Q: What does ML-r2SCAN+U give for NdCu3Ag2O5 [P3m1]?
A: The interband ε2 (0.75 eV) is 2.8.